According to ML-r2SCAN+rVV10 with HSE06 band edges, Bi(0001) on top of Li2SiO3(100) has an electron barrier height of 4.10 eV.
According to ML-r2SCAN+rVV10 with HSE06 band edges, Pd(001) on Ta2O5(110) (B-type pentoxide structure) has an electron barrier height of 2.34 eV.
At the ML-r2SCAN+rVV10 with HSE06 band edges level, TiN(001) on top of HfGeO4(112) shows an electron barrier height of 2.24 eV.
At the ML-r2SCAN+rVV10 with HSE06 band edges level, Cr(110) on LiCl(001) (rock salt structure) shows an electron barrier height of 2.98 eV.
At the ML-r2SCAN+rVV10 with HSE06 band edges level, Ru(0001) on top of α-cristobalite-structured SiO2(111) shows an electron barrier height of 4.67 eV.
At the ML-r2SCAN+rVV10 with HSE06 band edges level, Cu(111) on top of Al2SiO5(101) shows an electron barrier height of 2.87 eV.
According to ML-r2SCAN+rVV10 with HSE06 band edges, Sc(0001) on top of CeO2(111) has an electron barrier height of 0.67 eV.
At the ML-r2SCAN+rVV10 with HSE06 band edges level, Cu(001) on NaF(001) (rock salt structure) shows an electron barrier height of 3.98 eV.
At the ML-r2SCAN+rVV10 with HSE06 band edges level, Pt(111) on top of MgSiN2(100) shows an electron barrier height of 3.65 eV.
According to ML-r2SCAN+rVV10 with HSE06 band edges, Cr(110) on top of Na2O(110) has an electron barrier height of 0.09 eV.
At the ML-r2SCAN+rVV10 with HSE06 band edges level, Pb(111) on KTaO3(110) (cubic perovskite structure) shows an electron barrier height of -0.48 eV.
At the ML-r2SCAN+rVV10 with HSE06 band edges level, RuAl(110) on top of rutile-structured GeO2(110) shows an electron barrier height of 0.80 eV.
At the ML-r2SCAN+rVV10 with HSE06 band edges level, Pb(001) on top of Hf-terminated SrHfO3(010) shows an electron barrier height of 2.48 eV.
According to ML-r2SCAN+rVV10 with HSE06 band edges, Nb(110) on top of NaF(001) has an electron barrier height of 2.41 eV.
According to ML-r2SCAN+rVV10 with HSE06 band edges, Cd(0001) on top of ZnO(11−20) has an electron barrier height of 0.00 eV.
At the ML-r2SCAN+rVV10 with HSE06 band edges level, Ru(0001) on top of Ca-terminated CaTiO3(010) shows an electron barrier height of 1.05 eV.